Machine-learning estimates, not calculations

ML-estimated HSE06 run on monoclinic HfO2, nearest-neighbour pair of the Li-on-Hf substitution and substitutional I on the O site (remark: shallow levels aren't counted) finished: ε(0/-2) referenced to the valence band edge = 2.35 eV
ML-estimated HSE06 run on wurtzite GaN (space group P63mc), Al on the Ga sublattice directly beside Y substituting for Ga finished: binding energy with the Fermi level at the valence band's top = 0.03 eV
estimated HSE06 run on α-Al2O3, 1NN complex of one Fe atom in place of a host Al atom with La on the Al sublattice finished: association energy for Fe_Al(+1) + La_Al(0) → Fe_Al–La_Al(+1) = 0.58 eV
ML-HSE06 run on 4H-SiC, Cu on the C site paired with a C vacancy with charge -1 finished: migration barrier = 4.21 eV